Formula, Space group, Case, Method, Remark, Result
YAsO4, No. 14, -, ML-GW (G₀W₀@r²SCAN), -, predicted band gap 7.14 eV
Sr3Dy, No. 225, -, ML-r²SCAN, -, plasma frequency 2.35 eV
In4ZnCdSe4S4, No. 216, at 300 K, ML-r²SCAN, -, isotopically pure lattice thermal conductivity 3.9 W/(m K)
Ta2O5-HfO2-SiO2 glass (molar ratio 22:43.9:34.1), -, -, ML-r²SCAN+rVV10, a learned potential made the glass, density 6.57 g/cm³
Si0.71B0.29O1.11N0.5 glass, -, -, ML-r²SCAN with HSE06's shift, a learned potential made the glass; this method failed a lab check, predicted Tauc gap 5.48 eV
Rb3AsO4, No. 62, -, ML-r²SCAN, -, shear modulus 14.8 GPa
Ga2SrO4, No. 62, -, ML-HSE, -, energy of formation -2.20 eV per atom
ScNi2/BP(110) Schottky contact, -, -, ML-r²SCAN with HSE06 band edges, this method failed a lab check, electron barrier 1.23 eV
Cr(110)/wurtzite-structured BeO(10−10) stack, -, -, ML-r²SCAN+rVV10 with HSE06 band edges, -, electron barrier 4.99 eV
Ca3Ga5Ni2Au5O20, P21/c, -, ML-HSE, -, predicted band gap 2.94 eV
Sn3Ta on amorphous Al2O3, -, -, ML-r²SCAN, a learned potential made the glass; this method failed a lab check, effective work function 4.39 eV
ZrN(100) (Fm-3m)/SiGe(110) (F-43m), -, -, ML-r²SCAN+rVV10 with HSE06 band edges, this method failed a lab check, electron barrier 1.15 eV
Ag3AuY4, No. 123, -, ML-r²SCAN, -, plasma frequency 4.85 eV
Cs2As6Te, No. 8, -, ML-r²SCAN, -, electronic permittivity by r2SCAN 5.57
MoNbAlO7, No. 18, -, ML-HSE, -, predicted band gap 3.75 eV
Hf3Rh4Y3Ca2O8, No. 38, -, ML-GGA-PBEsol, -, energy of formation -2.62 eV per atom
ZnC6H2Ge4La2·2H2O, No. 2, -, ML-r²SCAN+rVV10, without LO-TO splitting, top optical phonon 3255 cm⁻¹
TlUHoNaSe2Cl5, No. 11, -, ML-r²SCAN+rVV10, -, mean electron mass 16.0 electron masses
Ru11GaO48, No. 5, -, ML-r²SCAN+rVV10, -, shear modulus 10.0 GPa
Zr0.48Si0.35Nb0.17O1.04N0.7 glass, -, -, ML-r²SCAN, a learned potential made the glass, static dielectric constant 19.4
Mo3Tl6Gd2Ca11O32, No. 2, -, ML-r²SCAN, -, shear modulus 54 GPa
Mo7SnLa24O48, No. 4, -, ML-HSE, -, predicted band gap 1.85 eV
Tl(0001)/matlockite-structured BiOCl(001) stack, -, -, ML-r²SCAN+rVV10 with HSE06 band edges, -, electron barrier -0.22 eV
amorphous Al39Si32Y29 oxynitride with 20% N, -, -, ML-r²SCAN, a learned potential made the glass, predicted gap with tail states 3.59 eV